Properties predicted by machine learning for known or invented materials (not calculations).

Compound; Symmetry; Case; Functional; Remark; (+/0) donor level above the valence band [eV]
Ti2Pt2BiSi; Pm; Bi vacancy; ML-r2SCAN with HSE06 band edges; further charges may be stable; 0.48